Approximate values from a learned model:

| crystal | space group | functional | result |
|---|---|---|---|
| Gd3ONS2 | C2/m | ML-r2SCAN meta-GGA | largest gap in the vibrational density of states (VDOS) 43 cm-1 |
| Dy6CuS4 | Cmcm | ML-r2SCAN meta-GGA | optical absorption per unit volume of a small spherical particle in water between 400 and 700 nm 35.0 μm²/μm³ |
| Zn2InNbN4 | Pmn21 | ML-r2SCAN meta-GGA | average LO phonon energy 71.6 meV |
| La4V3In | R-3m | ML-r2SCAN meta-GGA | minimum plasma frequency 1.57 eV |